Approximate values from a learned model for materials that may not exist.

LaCu2 on CdZnTe2(001) by ML-r2SCAN meta-GGA → specific interface energy γ_i -1.16 J m⁻²
HfW2/β-Ga2O3(100) metal-semiconductor junction by ML-r2SCAN meta-GGA → specific interface energy γ_i -2.25 J m⁻²
Cr3Ge/BAs(001) metal-semiconductor junction by ML-r2SCAN meta-GGA → specific interface energy γ_i 1.83 J m⁻²
Hf2Ga3/3C-SiC(110) metal-semiconductor junction by ML-r2SCAN meta-GGA → specific interface energy γ_i 2.11 J m⁻²
V3Pd/GaAs(100) metal-semiconductor junction by ML-r2SCAN meta-GGA → specific interface energy γ_i 0.61 J m⁻²
YCu2/CdTe(110) metal-semiconductor junction by ML-r2SCAN meta-GGA → specific interface energy γ_i -0.60 J m⁻²
TiB on GaN(10-10) by ML-r2SCAN meta-GGA → specific interface energy γ_i 0.84 J m⁻²
NbH2/AlP(001) metal-semiconductor junction by ML-r2SCAN meta-GGA → specific interface energy γ_i 0.98 J m⁻²
RhSn on GaN(000-1) by ML-r2SCAN meta-GGA → specific interface energy γ_i 1.72 J m⁻²
TaGe2/O-terminated diamond(111) metal-semiconductor junction by ML-r2SCAN meta-GGA → specific interface energy γ_i -2.83 J m⁻²
La2Sn5/Si(111) metal-semiconductor junction by ML-r2SCAN meta-GGA → specific interface energy γ_i 0.38 J m⁻²
HfAl3 on InGaAs2(110) by ML-r2SCAN meta-GGA → specific interface energy γ_i 0.95 J m⁻²